{"compound": "MoSiH glass (atomic ratio Mo:Si:H = 16:40:44, 2.113 g/cc)", "method": "ML-r2SCAN meta-GGA", "remark": "a learned potential made the glass", "low-frequency dielectric constant": 13}
{"compound": "amorphous Si46As21Se33", "method": "ML-r2SCAN meta-GGA", "remark": "a learned potential made the glass", "low-frequency dielectric constant": 9}
{"compound": "Al25.6Y11.2La3.2O60 glass", "method": "ML-r2SCAN meta-GGA", "remark": "a learned potential made the glass", "low-frequency dielectric constant": 13}
{"compound": "Si–Y–O–N glass (30.8 at.% Si, 8.7 at.% Y, 32.7 at.% O and 27.9 at.% N)", "method": "ML-r2SCAN meta-GGA", "remark": "a learned potential made the glass", "low-frequency dielectric constant": 9}